All results below come from a machine-learned surrogate that estimates what the named method would give; none is a calculation or measurement. Some random noise has been added.

Property: defect-pair binding energy; system: interstitial C directly beside Mg on the Ge sublattice in SiGe (remark: all defects neutral); ML-estimated HSE06 value: 2.6 eV.
The ML-estimated HSE06 result for the pair stabilization energy (energy saved by combining two neutral defects into a neutral complex) of Al2O3 (R-3c) containing an interstitial H atom and the Ti_i defect as nearest neighbours is 1.09 eV.
For a system consisting of an interstitial Na atom in the first coordination shell of Fe on the Si sublattice in 4H-SiC, the ML-estimated HSE06 defect-pair binding energy (all species neutral, positive for attraction) is 3.3 eV.
For substitutional Al on the Si site at an interface site in the Sc (hcp)/SiGe(110) stack (remark: an idealized interface), ML-estimated r2SCAN gives the bulk-to-interface transfer energy (dopant energy at the best interface site minus that in the semiconductor) as -1.11 eV.
